Estimated by a model fitted to DFT

ML-predicted hybrid DFT (HSE06) run on rocksalt MgO, gallium replacing magnesium neighboring niobium replacing magnesium finished: complex binding energy (Ga_Mg^{-} + Nb_Mg^{0} -> (Ga_Mg-Nb_Mg)^{-}, positive means attraction) = 0.57 eV
surrogate hybrid DFT (HSE06) run on theta-Al2O3, tantalum replacing aluminum neighboring a sodium interstitial defect finished: complex binding energy (Ta_Al^{2+} + Na_i^{+} -> (Ta_Al-Na_i)^{3+}, positive means attraction) = -0.89 eV
ML-predicted hybrid DFT (HSE06) run on ordered Hf0.5Zr0.5O2 [Pc, No. 7], manganese replacing hafnium neighboring a sodium interstitial defect, ordered alloy phase finished: complex binding energy (Mn_Hf^{3-} + Na_i^{+} -> (Mn_Hf-Na_i)^{2-}, positive means attraction) = 1.17 eV
ML-hybrid DFT (HSE06) run on 2H-WS2 [P6_3/mmc, No. 194], chlorine replacing sulfur neighboring gallium replacing sulfur finished: complex binding energy (Cl_S^{0} + Ga_S^{-} -> (Cl_S-Ga_S)^{-}, positive means attraction) = 0.98 eV